Estimates for ideal, clean interfaces

P63/m Ti3Se4(10-10) on Immm Nb3B4(101) / surrogate r2SCAN+rVV10 / work of interfacial separation: 2.45 J/m2
film of Cs (100) on Ti₃AlC (100) / surrogate r2SCAN+rVV10 / work of interfacial separation: 0.63 J/m2
P63/mmc Hf(10-10) on Fm-3m Al(111) / surrogate r2SCAN+rVV10 / work of interfacial separation: 3.18 J/m2
film of ZrSiS (001) on CuSbS₂ (001) / surrogate r2SCAN+rVV10 (remark: this method failed a lab check: work of separation) / work of interfacial separation: 0.35 J/m2
film of LaZn₅ (112̄1) on hexagonal YSi₂ (112̄0) / surrogate r2SCAN+rVV10 / work of interfacial separation: 1.79 J/m2
film of LaGa₂ (101̄1) on LaPd₃ (111) / surrogate r2SCAN+rVV10 / work of interfacial separation: 2.12 J/m2
film of Zr₃Si (110) on Ni₃Sn₄ (100) / surrogate r2SCAN+rVV10 / work of interfacial separation: 3.52 J/m2
film of Ti₅Se₄ (110) on Pt (111) / surrogate r2SCAN+rVV10 / work of interfacial separation: 2.5 J/m2
P-6m2 WC(11-20) on P4/mbm Nb3Si2(111) / surrogate r2SCAN+rVV10 / work of interfacial separation: 4.58 J/m2
film of Ir (110) on cubic TaN (100) / surrogate r2SCAN+rVV10 / work of interfacial separation: 4.28 J/m2
film of MnIr (112) on YGe (010) / surrogate r2SCAN+rVV10 / work of interfacial separation: 3.39 J/m2
film of TbHg (111) on ThN (100) / surrogate r2SCAN+rVV10 / work of interfacial separation: 2.02 J/m2
I4/mmm NbPd3(001) on P4/nmm LaCuOSe(101) / surrogate r2SCAN+rVV10 (remark: this method failed a lab check: work of separation) / work of interfacial separation: 2.33 J/m2
film of NbIr (100) on TaAs (103) / surrogate r2SCAN+rVV10 / work of interfacial separation: 3.6 J/m2
film of CrB₄ (100) on Ca₃WO₆ (001) / surrogate r2SCAN+rVV10 (remark: this method failed a lab check: work of separation) / work of interfacial separation: 2.57 J/m2
film of YMg (111) on TmIn₃ (110) / surrogate r2SCAN+rVV10 / work of interfacial separation: 2.34 J/m2
Fd-3m HfW2(110) on P63/mcm Y5Ge3(10-10) / surrogate r2SCAN+rVV10 / work of interfacial separation: 3.59 J/m2
film of B₆As (0001) on CaMg₂N₂ (0001) / surrogate r2SCAN+rVV10 / work of interfacial separation: 1.91 J/m2
film of Ta (110) on LaGa₂ (101̄1) / surrogate r2SCAN+rVV10 / work of interfacial separation: 2.91 J/m2
P63/mmc AuSn(0001) on R-3 BiI3(0001) / surrogate r2SCAN+rVV10 (remark: this method failed a lab check: work of separation) / work of interfacial separation: 0.37 J/m2
film of Sc₃InN (110) on YIr₂ (110) / surrogate r2SCAN+rVV10 / work of interfacial separation: 3.6 J/m2
film of PtAl (110) on Nb₃Si₂ (100) / surrogate r2SCAN+rVV10 / work of interfacial separation: 4.21 J/m2
film of TlInSe₂ (110) on Ga₂Se₃ (010) / surrogate r2SCAN+rVV10 / work of interfacial separation: 0.89 J/m2
Pm-3m MgAu(110) on C2/c LuNbO4(110) / surrogate r2SCAN+rVV10 (remark: this method failed a lab check: work of separation) / work of interfacial separation: 1.39 J/m2